According to ML-r2SCAN, scheelite-type HfGeO$_4$ has a hole effective mass along c of 5 m₀.
At the ML-r²SCAN+U level, NiBi$_2$SiO$_6$ in R3 shows a hole effective mass along c of 5 m₀.
At the ML-r2SCAN level, BeSr$_{12}$BaSi$_{12}$O$_{36}$ in P2$_1$/m shows a hole effective mass along c of 2.6 m₀.
At the ML-r2SCAN level, BaBi2HfO6 in R3 shows a hole effective mass along c of 7 m₀.
According to ML-r2SCAN, KSb$_2$O$_8$P in C2/c has a hole effective mass along c of 4 m₀.
At the ML-r2SCAN level, SrH$_2$F$_4$ in Fddd shows a hole effective mass along c of 10 m₀.
At the ML-r²SCAN+rVV10 level, O$_{12}$H$_{16}$Pd$_2$N$_8$ in Fdd2 shows a hole effective mass along c of 6 m₀.
According to ML-r²SCAN+rVV10, Pb$_3$Ca$_2$S$_8$ in R$\bar{3}$m has a hole effective mass along c of 2.8 m₀.
At the ML-r2SCAN level, Ca$_2$P$_2$O$_5$ in Pnma shows a hole effective mass along c of 3 m₀.
At the ML-r²SCAN+U level, Hf$_3$SiO$_7$ in C222$_1$ shows a hole effective mass along c of 1.1 m₀.
At the ML-r²SCAN+rVV10 level, BaTeSe$_3$ in R3m shows a hole effective mass along c of 0.3 m₀.
According to ML-r²SCAN+rVV10, NbCs$_3$TeSe$_3$ in R3m has a hole effective mass along c of 3 m₀.